- Gd3BiO4Cl4 [Amm2]: ML-HSE06 predicted band gap 5.3 eV
- K3Bi2InS6 (potassium bismuth indium sulfide) [P-3m1]: ML-HSE06 predicted band gap 2.2 eV
- Na2Fr3PuO6 (sodium francium plutonium oxide) [C2/m]: ML-HSE06 predicted band gap 3.2 eV
- RuAs (ruthenium arsenide) [P213]: ML-HSE06 predicted band gap 0.1 eV
- Ca2LaInSe4 (calcium lanthanum indium selenide) [P2/m]: ML-HSE06 predicted band gap 0.6 eV
- Sr2MnRhO6 [I4]: ML-HSE06 predicted band gap 0.0 eV
- YBi22MoAs8Se24 [P1]: ML-HSE06 predicted band gap 0.7 eV
- C12H30Cl3HgN6 [R-3]: ML-HSE06 predicted band gap 4.1 eV